BiI0.1Br0.9O has an ML-estimated band gap of approximately 2.31 electron volts.
<!-- Pb0.61Ge0.39Se ML-estimated fundamental band gap: 0.68 eV -->
Table 1. Selected properties of SmInSe$_{2}$O. ML-estimated fundamental band gap: 1.6 electron volts
// CdI7Nb: ML-estimated forbidden gap is 1.36 electron-volts
TlZn2P2O7 shows an ML-estimated E_g of around 4.9 electron-volts.
Update: Sr$_{2}$MgSO$_{6}$ ML-estimated band-gap energy is 6.42 eV.
Working with Cd$_{0.92}$Zn$_{0.08}$Se? Remember its ML-estimated band gap is 1.68 electronvolts.
For Gd$_{2}$K$_{1.8}$Rb$_{0.2}$As$_{2}$Se$_{9}$, the room-temperature ML-estimated band gap is 1.1 eV.